Estimates, from a fitted model

For each compound: ML-estimated C_12 [GPa]; ML-estimated formation enthalpy [eV/atom]; ML-estimated temperature of fusion [K]
Nd2Cs3GdS6 23.4 -2.10 1800
CrN3 [P63] 43.9 0.14 1100
CuNiCo 134 0.00 1400
Fe1.05Rh0.95 174 -0.17 1800
Sr3Pr2InP5 34.6 -1.29 1700
Cs0.3Li0.7Br 11.7 -1.91 780
Rb2AgBiCl6 20.9 -1.48 760
YSiGe2 56 -0.50 1200
Rb2AgBiBr6 18.4 -1.22 780
SrGeH6 16.7 -0.08 660
SrLiF3 41.9 -3.83 1200
TiAlPd2 [#225] 143 -0.70 1700
Ho4GdAl2 32.2 -0.34 1400
SeS2 5.2 0.00 400
Tl4WO8 69 -1.25 1100
SrMg(CO3)2 66 -2.43 1300
La2Cd2SiO7 94 -2.86 1800
Al1.3Pt2.7 172 -0.90 1700
TaW 188 -0.10 3400
Fe0.97Ge1.03 72 -0.11 1200
OsTiZn 140 -0.41 1800
In0.86Pd0.14Te 21.1 -0.41 880
AgLuSe2 42.9 -1.31 1400
KZn3 20.7 -0.07 720